# Properties predicted by machine learning (not first-principles results)

## Ti2OS2 in P21/m, monoclinic
ML-HSE06 results
predicted bandgap energy: 0.6 eV

## titanium carbide in Fm-3m, cubic
ML-r2SCAN results
mean linear CTE at 300 K: 6 10⁻⁶/K

## junction between SrHfO3 and PbTi0.5Sn0.5O3, coherently strained to (001)-oriented BiScO3
an ML model of a dielectric-dependent hybrid + spin-orbit coupling results
remark: this method failed a lab check
ΔE_v (SrHfO3 relative to PbSn0.5Ti0.5O3): -1.2 eV

## Al3AsSe3 in Cm, monoclinic, (511) surface
ML-r2SCAN+rVV10 results
surface energy: 0.7 J/m^2

## Yb3Lu3In4Ag4O12 in P-1, triclinic
ML-r2SCAN results
bulk modulus K: 105 GPa

## CoAl(110) on RuO2(110) (rutile structure)
ML-r2SCAN+rVV10 results
remark: this method failed a lab check
work of interfacial separation per unit area: 2.8 J/m^2

## 1L-α-In2Se3 (tetrahedral In down)/Pd (110)
ML-r2SCAN+rVV10 results
W_ad (unrelaxed): 1.7 J/m^2

## AgP2Se in Pbca, orthorhombic, chlorine on the selenium site
ML-r2SCAN+rVV10 with HSE06 band edges results
remark: further charges may be stable
charge-state transition level (0/−) referenced to the VBM: 0.8 eV